Machine-learned estimates follow: all values approximate what the named method would give, and none is a calculation or measurement. Some random noise has been added.

This section concerns a substitutional vanadium dopant neighboring an interstitial Hf atom in α-Ge, whose pairing energy for neutral pair from neutral constituents (positive = bound) in ML-HSE is 1.6 eV.
The segregation energy obtained with ML-r²SCAN for the HfGe2 (C49)/Si(001) interface with bismuth substituting for Si (remark: an idealized interface) is about -0.9 eV.
According to ML-r²SCAN, the energy of segregation (dopant at the optimal interface site minus dopant in the semiconductor) for the Pd_i defect at an interface site in the NiAs (NiAs type)/Ge(001) stack (remark: an idealized interface) equals -1.5 eV.
Evaluating the neutral-interstitial binding energy for tungsten at an interstitial site bound to a single Ge4V defect in Si (silicon) with ML-HSE gives about 2.6 eV.
Within ML-r2SCAN+rVV10, the relaxed adhesion energy (work per area to split the interface, minimized over which surface keeps the impurity) for BeAl2O4(100) (olivine structure) covered first with a sheet density of 7.3e14 zirconium atoms per cm² and then with Rh(111) (remark: this method failed a lab check: a work of adhesion's change between two substrates) comes to 3.60 J/m2.
Note on the Lu (hcp)/Si(111) heterointerface hosting a single niobium interstitial (remark: an idealized interface): minimum segregation energy (interface minus semiconductor interior, at the most favourable site) with ML-r²SCAN is -3.3 eV.
ML-HSE | a defect pair of chlorine replacing oxygen and antimony replacing germanium in rutile GeO2 | E_bind (neutral pair from neutral constituents, positive = bound) | 0.3 eV
At the ML-HSE level, the pairing energy (isolated defects minus complex) for neutral defects for Mn at the Hf position complexed with Pt at the Zr position in monoclinic ordered Hf$_{0.5}$Zr$_{0.5}$O$_2$ (Pc, No. 7, ordered alloy) is about 1.06 eV.
For an extra chlorine atom between lattice sites at the boundary between Ge(001) and a film of La5Si3 (remark: an idealized interface), we find the ML-r²SCAN segregation energy per atom (most stable interface position minus a position inside the semiconductor) to be -4.9 eV.
Method: ML-HSE; property: pairing energy (neutral defects, energy released on pairing); structure: La on Si's site next to Zr on Si's site in zinc-blende SiGe (F-43m, an ordered alloy); value: 1.47 eV.
For the relaxed separation work of TiAl(101)/HfO2(001) (tetragonal zirconia structure) with 5.2 atoms/nm² of manganese between film and substrate (remark: this method failed a lab check: a work of adhesion's change between two substrates), ML-r2SCAN+rVV10 yields 1.8 J/m2.
The short answer is that the ML-HSE E_bind for neutral defects (energy released on pairing) for a carbon–manganese defect pair (C_i–Mn_In) in bixbyite In2O3 (Ia-3) is 1.6 eV.
The ML-r²SCAN result for the work of separation (relaxed separated slabs minus the joined interface, per unit area, with the impurity on its preferred side) of an overlayer of Au(001) on In2O3(110) (bixbyite structure) with 1.1e15 atoms/cm² of hydrogen at the buried interface (remark: not checked against measurements) is 0.32 J/m2.
